ML estimates for possibly hypothetical materials (not simulated directly):

When Ca₂Fe₂Pd [Immm, #71] is calculated with ML-r2SCAN, the B_0 is 60 GPa.